According to ML-DFT (r2SCAN), AlTa3O9 [C2/m] has a vibrational Helmholtz energy A_vib at 298 K of 49 meV/atom.
At the ML-r2SCAN+rVV10 level, Sn(STe₄)₂ [P2/m, no. 10] shows a vibrational Helmholtz energy A_vib at 298 K of -63 meV/atom.
According to ML-r2SCAN+rVV10, HfTiSe₆ [Pm, no. 6] has a vibrational Helmholtz energy A_vib at 298 K of -30 meV/atom.
According to ML-DFT (r2SCAN), FeRuAl₁₂ [Amm2, no. 38] has a vibrational Helmholtz energy A_vib at 298 K of 13 meV/atom.
According to ML-DFT (r2SCAN), Li₃Co₂₄SiB₆ [P2/m, no. 10] has a vibrational Helmholtz energy A_vib at 298 K of 19 meV/atom.
At the ML-r2SCAN+rVV10 level, CdSnAsP [Cc, no. 9] shows a vibrational Helmholtz energy A_vib at 298 K of -29 meV/atom.
At the ML-DFT (r2SCAN) level, Nb₂₀PdAu₃ [Cmmm, no. 65] shows a vibrational Helmholtz energy A_vib at 298 K of -28 meV/atom.
At the ML-DFT (r2SCAN) level, NaPr2TaO6 [P21/c] shows a vibrational Helmholtz energy A_vib at 298 K of 26 meV/atom.
According to ML-r2SCAN+U, CsSrPuBr₆ [P3̄1c, no. 163] has a vibrational Helmholtz energy A_vib at 298 K of -81 meV/atom.
At the ML-r2SCAN+rVV10 level, NaAlCuF8 [P3] shows a vibrational Helmholtz energy A_vib at 298 K of 26 meV/atom.
According to ML-r2SCAN+rVV10, CuAlSe2S6 [R3] has a vibrational Helmholtz energy A_vib at 298 K of -6 meV/atom.
According to ML-DFT (r2SCAN), TaAl₁₀ [Fd3̄m, no. 227] has a vibrational Helmholtz energy A_vib at 298 K of 5 meV/atom.